Approximate values from a learned model for known or invented materials (not simulated directly).

rhombohedral RhF3 (01-12) deposited on cubic YN (100) | ML-r2SCAN+rVV10 with HSE06 band edges | valence band lineup (RhF3 measured from YN): -1.5 eV
Zr3Si4Ni4Mo8 (space group P-62c) | ML-r²SCAN | shear modulus: 101 GPa
NaTaO3/LaGaO3 heterostructure, strained to YScO3 (001) | an ML model of a dielectric-dependent hybrid + SOC (remark: this method failed a lab check) | conduction band lineup (LaGaO3 measured from NaTaO3): 1.6 eV
P63/mmc GaS(0001) on P4mm BaTiO3(100) | ML-r2SCAN+rVV10 with HSE06 band edges | valence band lineup (GaS measured from BaTiO3): 1.0 eV
Cd2MgY2Ge3O12 (space group P-1), (02-3) slab | ML-r²SCAN | ionisation energy: 6.7 eV
In0.5Al0.5As0.4375Sb0.5625/In0.5Al0.5As0.5625Sb0.4375 heterostructure, strained to GaSb (001) | ML-HSE06 + SOC (remark: this method failed a lab check) | conduction band lineup (In0.5Al0.5As0.5625Sb0.4375 measured from In0.5Al0.5As0.4375Sb0.5625): -0.1 eV
Gd4N3 (space group C2/m) | ML-r²SCAN | predicted band-gap energy: 0.0 eV
Ir3PdSn4 (space group P2/m), (001) surface | ML-r²SCAN | WF: 4.4 eV
Th3Sc3Zr4Pt7F3Pb7Sn3 (space group R3m) | ML-r2SCAN+rVV10 | shear modulus: 51 GPa
Bi2PrO4Br (space group P4/mmm) | ML-HSE | optical dielectric constant: 5.2
Na5SbSe (space group I41md), (213) slab | ML-r2SCAN+rVV10 | surface formation energy: 0.4 J/m2
Cu2KAsS4 (space group I-42m) | ML-HSE06 with spin-orbit coupling | predicted band-gap energy: 1.8 eV